* non-crystalline SiSrYOxNy (Si:Sr:Y = 42:29:29, O:N = 60:40): ML-r²SCAN (remark: a learned potential made the glass) estimated energy gap including band tails 2.91 eV
* non-crystalline SiAlOxNy (Si:Al = 68:32, O:N = 65:35): ML-r²SCAN (remark: a learned potential made the glass) estimated energy gap including band tails 3.68 eV
* amorphous Ta50Al23La20As7 oxide: ML-HSE (remark: a learned potential made the glass) estimated energy gap including band tails 4.98 eV
* non-crystalline Ge₀.₁₅Te₀.₁₃Se₀.₇₂: ML-r2SCAN+D3 (remark: a learned potential made the glass) estimated band gap excluding tail states 1.50 eV
* non-crystalline Mg₀.₃₇Si₀.₃₅Al₀.₂₈O₁.₄₉: ML-HSE (remark: a learned potential made the glass) estimated energy gap including band tails 5.29 eV
* non-crystalline Si₀.₁₉As₀.₀₉Te₀.₁₁S₀.₆₁: ML-r2SCAN+D3 (remark: a learned potential made the glass) estimated band gap excluding tail states 2.06 eV
* non-crystalline SiYScOxNy (Si:Y:Sc = 67:28:5, O:N = 62:38): ML-HSE (remark: a learned potential made the glass) estimated energy gap including band tails 4.41 eV
* amorphous Mg65Ti35 oxynitride with 21% N: ML-HSE (remark: a learned potential made the glass) estimated energy gap including band tails 3.55 eV
* non-crystalline Al₀.₈₄Sc₀.₁₂Si₀.₀₄O₁.₅₂: ML-r²SCAN (remark: a learned potential made the glass) estimated energy gap including band tails 4.21 eV
* non-crystalline As₀.₂Te₀.₂₃Se₀.₅₇: ML-r2SCAN+D3 (remark: a learned potential made the glass) estimated band gap excluding tail states 1.29 eV
* non-crystalline Si₀.₈₅La₀.₁₅O₁.₉₂₅: ML-r²SCAN (remark: a learned potential made the glass) estimated energy gap including band tails 4.58 eV
* non-crystalline As₀.₁₄Se₀.₃₁S₀.₅₅: ML-HSE (remark: a learned potential made the glass) estimated band gap excluding tail states 2.62 eV